Estimated by a model fitted to DFT

| crystal | method | remark | W_sep [J/m^2] |
|---|---|---|---|
| Ni5Ge3(100) (C2)/Ta5B6(010) (Cmmm) | ML-estimated r2SCAN+rVV10 | - | 5.16 |
| P63/mmc Er(0001) on R3c LiTaO3(11-20) | ML-estimated r2SCAN+rVV10 | this method failed a lab check: work of separation | 2.47 |
| P-3m1 MgI2(0001) on Pnma LaRhO3(110) | ML-estimated r2SCAN+rVV10 | - | 0.27 |
| F-43m ZnSe(110) on Fm-3m Rb2S(110) | ML-estimated r2SCAN+rVV10 | - | 0.62 |